Surrogate-model predictions for possibly hypothetical materials

a-La₀.₅Sr₀.₅O₁.₀₇N₀.₁₂/GaN stack by ML-r²SCAN with hybrid band edges (remark: a learned potential made the glass; this method failed a lab check) -> ΔEc (insulator relative to the semiconductor) 0.77 eV
a-Si₀.₉P₀.₁O₂.₀₅/monolayer WSe₂ stack by ML-r²SCAN with hybrid band edges (remark: a learned potential made the glass; this method failed a lab check) -> ΔEc (insulator relative to the semiconductor) 2.27 eV
amorphous Ta0.7Al0.3O2.2 on monolayer MoSe2 by ML-r²SCAN with hybrid band edges (remark: a learned potential made the glass; this method failed a lab check) -> ΔEc (insulator relative to the semiconductor) 0.92 eV
a-Hf₀.₈Zr₀.₂O₁.₂₂N₀.₅₂/4H-SiC stack by ML-r²SCAN with hybrid band edges (remark: a learned potential made the glass; this method failed a lab check) -> ΔEc (insulator relative to the semiconductor) 0.04 eV